Output of a DFT surrogate for real and hypothetical materials (not first-principles results)

| Formula | Symmetry | Functional | Remark | Result |
|---|---|---|---|---|
| Pd(111) on top of BaO-terminated cubic perovskite-structured BaZrO3(001) | - | ML-r²SCAN+rVV10 with HSE06 band edges | - | electron Schottky barrier 2.5 eV |
| Im-3m Fe(110) on R-3 YI3(0001) | - | ML-r²SCAN+rVV10 with HSE06 band edges | this method failed a lab check | electron Schottky barrier 0.8 eV |
| NeP2Pt | C2/c | ML-r²SCAN+rVV10 | without LO-TO splitting | maximum zone-center phonon frequency (no LO-TO splitting) 568 cm-1 |
| RaAgAuSnO4 | C2 | ML-DD-r²SCANH with spin-orbit coupling | - | predicted band gap 2.6 eV |